{"formula": "Sb(0001) on ZrSi2(111) (C49 structure)", "xc": "ML-r2SCAN+rVV10", "remark": "this method failed a lab check", "work of separation [J/m²]": 0.7}
{"formula": "Zn (0001)/NbO (110) (niobium monoxide structure) stack", "xc": "ML-r2SCAN+rVV10", "remark": "this method failed a lab check", "work of separation [J/m²]": 2.3}
{"formula": "Pt3Sn (111)/MoO2 (−101) (tugarinovite structure) stack", "xc": "ML-r2SCAN+rVV10", "remark": "this method failed a lab check", "work of separation [J/m²]": 1.0}
{"formula": "Ru(0001) on Ta-ended TaB2(0001) (aluminium diboride structure)", "xc": "ML-r2SCAN+rVV10", "remark": "this method failed a lab check", "work of separation [J/m²]": 6.2}